At the ML-HSE06 + SOC level, the junction between In0.75Ga0.25As0.875P0.125 and AlGaAs (Al content 62.5%) grown on GaAs(110) (remark: this method failed a lab check) shows a conduction-band offset (Al0.625Ga0.375As minus In0.75Ga0.25As0.875P0.125) of 0.73 eV.